All values below are estimates from a machine-learned model of what the named method would give, not calculations or measurements. Some random noise has been added.

The ML-HSE06 result for the binding energy (separated minus paired, all defects neutral) of substitutional S and an extra Pt atom between lattice sites side by side in germanium is about 1.59 eV.
The defect binding energy (pair and separate parts all uncharged, positive means bound) that ML-HSE06 assigns to Y substituting for Ga next to a single Sb atom replacing O in crystalline InGaZnO4, with Ga and Zn ordered in rows is about -0.7 eV.
The ML-HSE06 data give the attachment energy (one extra neutral interstitial joining a neutral cluster, positive if bound) for the complex formed when the Na interstitial joins a single Bi4V defect in silicon as 0.7 eV.
In this work, the pair binding strength (energy by which the neutral pair lies below its separate neutral constituents) for silicon containing one Ba atom in place of a host Si atom and substitutional Be on the Si site as nearest neighbours at the ML-HSE06 level is 2.0 eV.
ML-r2SCAN | a single Co interstitial at the Si(001) face beneath a layer of VGe2 (CrSi2 type) (remark: an idealized interface) | best-site segregation energy (interface minus semiconductor interior) | -2.0 eV
Within the ML-HSE06 approximation, the total binding energy for the AlBi3V complex in Ge (remark: all defects neutral) takes the value about 5.08 eV.
With ML-HSE06, the neutral binding energy (referenced to the two isolated neutral defects, positive if pairing is favoured) for a complex of the Pd_i defect and one Mo atom in an interstitial position at nearest-neighbour separation in litharge-type SnO is 1.5 eV.
Checked the ML-r2SCAN bulk-to-interface segregation energy for one N atom in an interstitial position at the interface between ScNi2Ga and Si(001) (remark: an idealized interface) and got about -1.9 eV.
Property: relaxed separation energy per unit area; system: Ag(001) on BeAl2O4(100) (olivine structure) with Cl at a dose of 2.1e14 cm^-2 between them (remark: not checked against measurements); ML-r2SCAN value: about 0.58 J/m2.
For substitutional In on the Si site and an interstitial Pd atom in adjacent positions in the zircon, ZrSiO4 lattice (remark: all defects neutral), ML-HSE06 gives the pairwise binding energy as 5.47 eV.
